KGaTeS [P21/m, #11] by ML-r2SCAN+rVV10 and r2SCAN -> polaron-renormalised hole mass 0.99 m0
Ba4Ra2Ce3Ag15S18 [Cc, #9] by ML-r2SCAN+rVV10 and r2SCAN -> polaron-renormalised hole mass 8.4 m0
ScTiTaO6 [P42nm, #102] by ML-r²SCAN -> polaron-renormalised hole mass 3.8 m0
Ba5Na6NbRhO12 [R3m] by ML-r²SCAN -> polaron-renormalised hole mass 18.0 m0
YInRh2O6 [Fmm2, #42] by ML-r²SCAN -> polaron-renormalised hole mass 2.97 m0
AlTaO4 [I41md, #109] by ML-r²SCAN -> polaron-renormalised hole mass 4.3 m0
ordered Rb0.5K0.5NaTe [P4mm, #99] by ML-r²SCAN -> polaron-renormalised hole mass 3.7 m0
Ca4OS3 [P-43m, #215] by ML-r²SCAN -> polaron-renormalised hole mass 3.00 m0
BaYSc2CoS6 [P21/c, #14] by ML-r²SCAN -> polaron-renormalised hole mass 4.0 m0
CaMg7Be4Zn4S16 [I-42m, #121] by ML-r²SCAN -> polaron-renormalised hole mass 2.28 m0
AcLuS3 [R-3, #148] by ML-r²SCAN -> polaron-renormalised hole mass 1.54 m0
ZnSnTeO6 [P-31c] by ML-r²SCAN -> polaron-renormalised hole mass 11.3 m0
Nd2AlMoO6 [P21/c, #14] by ML-r²SCAN -> polaron-renormalised hole mass 4.6 m0
Cd3H4F2 [C2221, #20] by ML-r2SCAN+rVV10 and r2SCAN -> polaron-renormalised hole mass 1.91 m0
Sr3TlP3 [Pnma, #62] by ML-r2SCAN+rVV10 and r2SCAN -> polaron-renormalised hole mass 0.64 m0
LiZn4In8Cu7S20 [P21/c, #14] by ML-r²SCAN -> polaron-renormalised hole mass 1.35 m0
TeO3 [Pc] by ML-r2SCAN+rVV10 and r2SCAN -> polaron-renormalised hole mass 12.5 m0
CaYCu2O4 [P21/c] by ML-r²SCAN -> polaron-renormalised hole mass 7.0 m0
SrCu2SiO4 [I-42m, #121] by ML-r²SCAN -> polaron-renormalised hole mass 4.6 m0
SrScRhS4 [P21/c, #14] by ML-r²SCAN -> polaron-renormalised hole mass 1.14 m0
MoZrO4 [Cmcm] by ML-r²SCAN -> polaron-renormalised hole mass 3.44 m0
LaRhSe3 [Pnma, #62] by ML-r²SCAN -> polaron-renormalised hole mass 0.68 m0
LaTa7O19 [P6322, #182] by ML-r²SCAN -> polaron-renormalised hole mass 10.7 m0
Si2TeS2 [Cc, #9] by ML-r2SCAN+rVV10 and r2SCAN -> polaron-renormalised hole mass 1.86 m0
Bi8Ga16MoS31 [Cc, #9] by ML-r2SCAN+rVV10 and r2SCAN -> polaron-renormalised hole mass 3.7 m0
Sc2W3Se7O26 [P42mc, #105] by ML-r2SCAN+rVV10 and r2SCAN -> polaron-renormalised hole mass 11.7 m0
Li4PdSnO6 [C2, #5] by ML-r²SCAN -> polaron-renormalised hole mass 6.5 m0
Ca2Zn7As4P4SeS8 [C2, #5] by ML-r²SCAN -> polaron-renormalised hole mass 1.07 m0
ZnIF [P4/nmm] by ML-r2SCAN+rVV10 and r2SCAN -> polaron-renormalised hole mass 2.27 m0
SmWN3 [Cmcm, #63] by ML-r²SCAN -> polaron-renormalised hole mass 1.32 m0
Tm2CrCdS6 [Pca21, #29] by ML-r²SCAN -> polaron-renormalised hole mass 1.62 m0
Sr3MoO6 [Cm, #8] by ML-r²SCAN -> polaron-renormalised hole mass 14.4 m0